Surrogate-model predictions for known or invented materials (not first-principles results):

Crystal  Symmetry  Theory  Transverse sound speed [km/s]
ZrRhPdZn  F-43m, No. 216  ML-r2SCAN  1.47